# Estimates from a network trained on simulations for materials that may not exist

1. HoMnPS in P4/nmm: ML-r2SCAN+rVV10 energy of formation -1.54 eV/atom